Estimated by a model fitted to DFT

[ML-predicted r2SCAN+rVV10] I4/mmm Tb2O2Te(103) on P4/nmm SrHCl(001): work of separation = 0.5 J/m²
[ML-predicted r2SCAN+rVV10] silicon(100) [Fd-3m]/lanthanum gallate (100) [Pnma]: work of separation = 2.3 J/m²